Estimates, from a fitted model

The ML-estimated melting point T_m of Hf2Pb is 1774 kelvin at ambient temperature.
fwiw the ML-estimated temperature of fusion of Li<sub>3</sub>NdBr<sub>6</sub> is 830 K
ML-estimated T_m (Fe<sub>3</sub>P<sub>0.54</sub>O<sub>0.46</sub>): 1587 kelvin
Pr<sub>2</sub>GaAs<sub>3</sub> datasheet
ML-estimated melting point (typ.): 2702 kelvin
As a reference point, SeF4 has an ML-estimated melting point of 269 K.
AlSe exhibits an ML-estimated T_m of 1300 K.
The ML-estimated melting point of Zr<sub>0.3</sub>Ti<sub>0.7</sub> is 1788 K.
Figure 3. Structure of Pd<sub>3</sub>As<sub>2</sub>S<sub>2</sub>, whose ML-estimated melting point is 880 K.